Estimated by a model fitted to DFT

{"compound": "monoclinic ZrO2", "system": "Al on Zr's site next to Re on Zr's site", "method": "surrogate HSE06", "neutral-state association energy [eV]": 3.12}
{"compound": "β-Si3N4", "system": "Li occupying one Si site and an extra K atom between lattice sites on neighbouring sites", "method": "ML-predicted HSE06", "remark": "shallow levels aren't counted", "0/-1 ionization level above the VBM [eV]": 1.42}
{"compound": "monoclinic HfO2", "system": "Nb on Hf's site next to W on Hf's site", "method": "estimated HSE06", "binding energy of the +1 complex [eV]": 0.05}
{"compound": "3C-SiC", "system": "Y-on-C substitution directly beside substitutional Ti on the Si site", "method": "ML-HSE06", "binding energy (positive if they attract) (Ti_Si(0) + Y_C(-1) → Ti_Si–Y_C(-1)) [eV]": 0.73}
{"compound": "silicon", "system": "Co_i interstitial paired with a Co atom at an interstitial site", "method": "ML-predicted HSE06", "binding energy associated with Co_i(0) + Co_i(+1) → Co_i–Co_i(+1) [eV]": 0.2}
{"compound": "CdTe", "space_group": "F-43m", "system": "interstitial S atom in the -2 charge state, zinc-blende", "method": "ML-predicted HSE06", "migration barrier [eV]": 1.1}
{"compound": "wurtzite GaN", "space_group": "P63mc", "system": "W substituting for Ga and interstitial Be side by side", "method": "estimated HSE06", "binding energy (positive if they attract) (W_Ga(0) + Be_i(+2) → W_Ga–Be_i(+2)) [eV]": 0.55}
{"compound": "α-quartz SiO2", "space_group": "P3221", "system": "Nb on Si's site next to interstitial F", "method": "surrogate HSE06", "binding energy of the -1 complex [eV]": 0.81}